Machine-learning estimates, not calculations

{"compound": "monoclinic zirconia", "system": "B diffusing interstitially, q=+1", "method": "surrogate HSE06", "migration barrier [eV]": 1.3}
{"compound": "monoclinic hafnium oxide", "system": "Fe diffusing interstitially, q=+1", "method": "ML-r²SCAN", "migration barrier [eV]": 2.86}
{"compound": "SiC", "space_group": "F-43m", "system": "As migration by the interstitial mechanism, 3C, charge 0", "method": "ML-r²SCAN", "migration barrier [eV]": 1.66}
{"compound": "YOF", "space_group": "R-3m", "system": "W migration by the interstitial mechanism, rhombohedral, charge +4", "method": "ML-r²SCAN", "migration barrier [eV]": 1.89}
{"compound": "diamond-cubic carbon", "system": "vacancy-assisted diffusion of substitutional Zn on C sites, q=0", "method": "estimated r²SCAN", "migration barrier [eV]": 8.66}
{"compound": "SiGe", "space_group": "F-43m", "system": "S migration by the interstitial mechanism, ordered zinc-blende, charge -2", "method": "ML-predicted r²SCAN", "migration barrier [eV]": 1.24}
{"compound": "AlAs", "space_group": "F-43m", "system": "C migration by the vacancy mechanism, zinc-blende, on As's site, paired with a vacancy of As, charge -2", "method": "ML-predicted r²SCAN", "migration barrier [eV]": 2.56}
{"compound": "MgO", "space_group": "Fm-3m", "system": "Cu migration by the interstitial mechanism, rock-salt, charge +2", "method": "ML-predicted HSE06", "migration barrier [eV]": 0.52}
{"compound": "θ-alumina", "system": "Ga diffusing interstitially, q=-1", "method": "ML-estimated HSE06", "migration barrier [eV]": 0.43}
{"compound": "CdTe", "space_group": "F-43m", "system": "He migration by the interstitial mechanism, zinc-blende, charge 0", "method": "ML-HSE06", "migration barrier [eV]": 0.54}
{"compound": "NiSi", "space_group": "Pnma", "system": "Cu migration by the vacancy mechanism, orthorhombic, on Si's site, paired with a vacancy of Si", "method": "estimated r²SCAN", "migration barrier [eV]": 1.67}
{"compound": "rhombohedral lithium tantalate", "system": "Pt diffusing interstitially, q=0", "method": "ML-estimated r²SCAN", "migration barrier [eV]": 1.24}